Estimated by a model fitted to DFT

monoclinic indium gallium zinc oxide (P2/m), Si substituting for Ga neighboring an In vacancy, alloy in an ordered configuration; ML-predicted HSE06 hybrid DFT; E_bind for EF = Ev + Eg/2 (positive if bound) 1.06 eV
cubic dicopper oxide (Pn-3m), Sc substituting for Cu neighboring Ta substituting for Cu; surrogate HSE06 hybrid DFT (remark: shallow levels aren't counted); (2+/+) thermodynamic transition level above the valence band edge 1.26 eV
alpha-aluminium oxide, Ge substituting for Al neighboring interstitial Cu; estimated HSE06 hybrid DFT; E_bind for (Ge_{Al}–Cu_{i}) (q = +2) from Ge_{Al} (q = +1) + Cu_{i} (q = +1) (positive if bound) -0.26 eV
α-quartz silicon(IV) oxide (P3221), Ge substituting for Si neighboring P substituting for Si; surrogate HSE06 hybrid DFT (remark: shallow levels aren't counted); (+/−) thermodynamic transition level above the valence band edge 5.52 eV